| compound | theory | remark | change in threshold voltage [V] |
|---|---|---|---|
| a-SiO2/a-HfO2 interface with Cs–P oxide interlayer (cation ratio 50:50) | ML-r²SCAN | a learned potential made the glass; this method failed a lab check; the HfO2 is largely crystalline | -1.283 |
| a-SiO2/a-HfO2 interface with Al–Pb oxide interlayer (cation ratio 75:25) | ML-r²SCAN | a learned potential made the glass; this method failed a lab check; the HfO2 is largely crystalline | -0.209 |
| a-SiO2/a-HfO2 interface with Na–Y oxide interlayer (cation ratio 50:50) | ML-r²SCAN | a learned potential made the glass; this method failed a lab check; the HfO2 is largely crystalline | -1.096 |
| amorphous SiO2/HfO2 with an oxide layer of 50% Ba and 50% Tl | ML-r²SCAN | a learned potential made the glass; this method failed a lab check; the HfO2 is largely crystalline | -1.284 |
| a-SiO2/a-HfO2 interface with Lu–Pm oxide interlayer (cation ratio 50:50) | ML-r²SCAN | a learned potential made the glass; this method failed a lab check; the HfO2 is largely crystalline | -0.399 |
| a-SiO2/a-HfO2 interface with V–Mo oxide interlayer (cation ratio 75:25) | ML-r²SCAN | a learned potential made the glass; this method failed a lab check; the HfO2 is largely crystalline | -0.239 |
| a-SiO2/a-HfO2 interface with Ce–Yb oxide interlayer (cation ratio 50:50) | ML-r²SCAN | a learned potential made the glass; this method failed a lab check; the HfO2 is largely crystalline | -0.345 |
| amorphous SiO2/HfO2 with an oxide layer of 75% B and 25% Be | ML-r²SCAN | a learned potential made the glass; this method failed a lab check; the HfO2 is largely crystalline | -0.054 |